Ti3MnS6 in Cmmm
functional: ML-r2SCAN
elastic tensor component C13: 34 GPa

Ca4YScN4 in P-3m1
functional: ML-r2SCAN
elastic tensor component C13: 17 GPa

LaPdPt in Cmcm
functional: ML-r2SCAN
elastic tensor component C13: 91 GPa

La10Ge2Sb2Se13 in Fmm2
functional: ML-r2SCAN+rVV10
elastic tensor component C13: 37 GPa

Rh3Mn8In in Cm
functional: ML-r2SCAN
elastic tensor component C13: 63 GPa

Sc3NiRhCuAl3 in P-6
functional: ML-r2SCAN
elastic tensor component C13: 106 GPa

CaMn2Rh in P-31m
functional: ML-r2SCAN
elastic tensor component C13: 33 GPa

ZrHfCu2Si4 in P4mm
functional: ML-r2SCAN
elastic tensor component C13: 99 GPa